Surrogate-model predictions for possibly hypothetical materials (not first-principles results).

1. film of RhSn2 on α-Ga2O3(0001): ML-r2SCAN with HSE06 band edges (remark: this method failed a lab check) electron barrier 1.5 eV
2. film of VIr3 on InGaP2(001): ML-r2SCAN with HSE06 band edges (remark: this method failed a lab check) electron barrier 0.8 eV
3. film of La2Sn5 on 3C-SiC(110): ML-r2SCAN with HSE06 band edges (remark: this method failed a lab check) electron barrier 0.7 eV
4. film of CaAl2 on 3C-SiC(100): ML-r2SCAN with HSE06 band edges (remark: this method failed a lab check) electron barrier 0.4 eV
5. film of ScB2 on AlN(10-10): ML-r2SCAN with HSE06 band edges (remark: this method failed a lab check) electron barrier 2.6 eV
6. PdTe on c-BN(110): ML-r2SCAN with HSE06 band edges (remark: this method failed a lab check) electron barrier 2.8 eV
7. film of TiNi2Ga on SiGe(100): ML-r2SCAN with HSE06 band edges (remark: this method failed a lab check) electron barrier 0.5 eV
8. film of LaRu2 on Ga2AsSb(001): ML-r2SCAN with HSE06 band edges (remark: this method failed a lab check) electron barrier -0.1 eV
9. film of Ni2P on InAlP2(001): ML-r2SCAN with HSE06 band edges (remark: this method failed a lab check) electron barrier 1.2 eV
10. film of YAg on AlN(10-10): ML-r2SCAN with HSE06 band edges (remark: this method failed a lab check) electron barrier 2.5 eV
11. film of BeCu on Si(100), with Er segregated at the interface: ML-r2SCAN with HSE06 band edges (remark: this method failed a lab check; 4f levels left out) electron barrier 0.3 eV
12. HfGe on GaN(000-1): ML-r2SCAN with HSE06 band edges (remark: this method failed a lab check) electron barrier 0.7 eV
13. film of Cr3Ge on AlSb(001): ML-r2SCAN with HSE06 band edges (remark: this method failed a lab check) electron barrier 1.0 eV
14. film of CaAl2 on GaSb(100): ML-r2SCAN with HSE06 band edges (remark: this method failed a lab check) electron barrier 0.1 eV
15. film of Sm on 4H-SiC(0001): ML-r2SCAN with HSE06 band edges (remark: this method failed a lab check; 4f levels left out) electron barrier 1.1 eV
16. film of Pt3Pb on InAlAs2(110): ML-r2SCAN with HSE06 band edges (remark: this method failed a lab check) electron barrier 0.6 eV
17. Ti2Pd on AlGaSb2(110): ML-r2SCAN with HSE06 band edges (remark: this method failed a lab check) electron barrier 0.3 eV
18. film of V3B2 on AlGaAs2(001): ML-r2SCAN with HSE06 band edges (remark: this method failed a lab check) electron barrier 0.9 eV
19. ZrH on H-terminated diamond(110): ML-r2SCAN with HSE06 band edges (remark: this method failed a lab check) electron barrier 4.8 eV
20. film of YGa on InAlAs2(110): ML-r2SCAN with HSE06 band edges (remark: this method failed a lab check) electron barrier 0.3 eV
21. film of IrSn2 on GaP(100): ML-r2SCAN with HSE06 band edges (remark: this method failed a lab check) electron barrier 1.3 eV
22. film of Y2C on 6H-SiC(000-1): ML-r2SCAN with HSE06 band edges (remark: this method failed a lab check) electron barrier 2.2 eV
23. HfC on 4H-SiC(000-1): ML-r2SCAN with HSE06 band edges (remark: this method failed a lab check) electron barrier 0.4 eV
24. film of MoIr3 on AlGaSb2(001): ML-r2SCAN with HSE06 band edges (remark: this method failed a lab check) electron barrier 0.5 eV
25. RuAl on Si(110), with segregated P: ML-r2SCAN with HSE06 band edges (remark: this method failed a lab check) electron barrier 0.5 eV
26. film of W on Ge(111): ML-r2SCAN with HSE06 band edges (remark: this method failed a lab check) electron barrier 0.6 eV
27. NbRh on H-terminated diamond(001): ML-r2SCAN with HSE06 band edges (remark: this method failed a lab check) electron barrier 4.5 eV
28. Zr3Au on AlGaN2(000-1): ML-r2SCAN with HSE06 band edges (remark: this method failed a lab check) electron barrier 1.2 eV
29. GdB6 on GaAs(001): ML-r2SCAN with HSE06 band edges (remark: this method failed a lab check; 4f levels left out) electron barrier 0.4 eV
30. film of YSe on GaP(110): ML-r2SCAN with HSE06 band edges (remark: this method failed a lab check) electron barrier 1.3 eV
31. Zr2Pd on 4H-SiC(000-1): ML-r2SCAN with HSE06 band edges (remark: this method failed a lab check) electron barrier 1.2 eV
32. film of Yb3Si5 on AlGaN2(10-10): ML-r2SCAN with HSE06 band edges (remark: this method failed a lab check) electron barrier 1.7 eV